ML estimates for materials that may not exist

the (010) triclinic BaSbSe$_{2}$Cl surface (P$\bar{1}$) (from the bulk band edges) was studied in ML-HSE06, where its ionization energy equals 5.58 eV.